compound & space group & case & method & remark & result \\
\hline
VCu3P2 & I4/mmm & neutral V vacancy, V-rich & ML-DFT (r2SCAN) & - & formation energy 1.50 eV \\
Ir₂TaScSb₂ & Pmn2₁ & - & ML-DFT (r2SCAN) & - & ε(0) 21.5 \\
K7Tb3TeO10 & P3 & - & ML-r²SCAN+U and HSE06 & - & ε(0) 11.7 \\
Zn(0001) on BeAl2O4(100) (olivine structure) & - & - & ML-r²SCAN+rVV10 & this method failed a lab check & interface separation energy 1.24 J/m2 \\
Sn$_{0.8}$Sr$_{0.2}$O$_{1.1}$N$_{0.47}$ on a 4H-SiC substrate & - & - & ML-r²SCAN with hybrid band edges & a learned potential made the glass; this method failed a lab check & conduction-band offset ΔE$_{c}$ (Sn$_{0.8}$Sr$_{0.2}$O$_{1.1}$N$_{0.47}$ relative to 4H-SiC) -1.51 eV \\
Cu$_{3}$TaO$_{4}$ (copper tantalum oxide) & C2 & - & ML-DFT (r2SCAN) & - & G 25.1 GPa \\
ZnCo4Sn3Ge4 & I-42m & - & ML-DFT (r2SCAN) & - & predicted VBM–CBM gap 0.00 eV \\
ScPd2Zn4 & P42/mnm & (301) surface & ML-DFT (r2SCAN) & - & work function 4.05 eV \\
Ta$_{3}$Al deposited on Al$_{2}$O$_{3}$, interfacial oxygen 4.5 nm⁻² & - & - & ML-DFT (r2SCAN) & a learned potential made the glass; this method failed a lab check & Φ$_{m}$,eff 3.99 eV \\
La3Sc4Zn5Rh2Au9 & P4mm & - & ML-DFT (r2SCAN) & - & G 28.2 GPa \\
Y$_{2}$TeS$_{2}$ & Immm & at 300 kelvin & ML-r²SCAN+rVV10 & - & isotopically pure κ$_{ph}$ 5.0 W/m·K \\
β-Al$_{1.25}$In$_{0.25}$Ga$_{0.5}$O$_{3}$/β-Al$_{1.5}$Ga$_{0.5}$O$_{3}$ heterojunction (substrate: β-Al$_{0.25}$Ga$_{1.75}$O$_{3}$(010)) & - & - & an ML model of a dielectric-dependent hybrid + SOC & this method failed a lab check & CBM of β-Al$_{1.5}$Ga$_{0.5}$O$_{3}$ relative to β-Al$_{1.25}$In$_{0.25}$Ga$_{0.5}$O$_{3}$ 0.76 eV \\
cubic BaF$_{2}$(111) on top of cubic Si(100) & - & - & ML-r²SCAN+rVV10 & this method failed a lab check & work of separation per unit area 0.70 J/m2 \\
VTe$_{2}$/1L BiOBr & - & - & ML-r²SCAN+rVV10 & - & work of adhesion W$_{adh}$ for rigid separation 0.23 J/m2 \\
Ca3Bi2P4 & C2/c & - & ML-hybrid DFT (HSE06) & - & ε$_{∞}$ 11.5 \\
F-43m AlAs(110) on P63/mmc GaS(0001) & - & - & ML-r²SCAN+rVV10 with HSE06 band edges & - & VBM of AlAs relative to GaS 0.42 eV \\